Estimates from a network trained on simulations (not simulated directly).

Task: estimate the ML-r²SCAN, quasi-harmonic to first order result for B2 C6 Ga1 Nb9 [R-3].
Answer: mean linear thermal expansion coefficient at 300 K from r2SCAN 5.8 ppm/K

Q: What does ML-r2SCAN meta-GGA give for PdSi [Cmcm]?
A: The average linear thermal expansivity at T = 300 K is 10.8 ppm/K.

Task: estimate the ML-r²SCAN, quasi-harmonic to first order result for GePtO4 [I-4].
Answer: mean linear thermal expansion coefficient at 300 K from r2SCAN 5.5 ppm/K

Q: What does ML-r²SCAN, quasi-harmonic to first order give for C1 O4 Ti1 [P2_1]?
A: The mean linear thermal expansion coefficient at 300 K from r2SCAN is 11.0 ppm/K.